Output of a DFT surrogate for real and hypothetical materials (not first-principles results).

Calculations on Ca0.5Pb0.5HfO3/KTa0.25Nb0.75O3 on PbHfO3(001) with an ML model of a dielectric-dependent hybrid with spin–orbit coupling (remark: this method failed a lab check) yield a conduction band step from Ca₀.₅Pb₀.₅HfO₃ to KTa₀.₂₅Nb₀.₇₅O₃ of -2.31 eV.
With an ML model of a dielectric-dependent hybrid with spin–orbit coupling, we obtain for the BaHf₀.₇₅Ti₀.₂₅O₃/La₀.₅Bi₀.₅ScO₃ interface, (001) orientation, at the in-plane lattice constant of Ba₀.₅Pb₀.₅Hf₀.₂₅Sn₀.₇₅O₃ (remark: this method failed a lab check) a conduction band step from BaHf₀.₇₅Ti₀.₂₅O₃ to La₀.₅Bi₀.₅ScO₃ of 0.27 eV.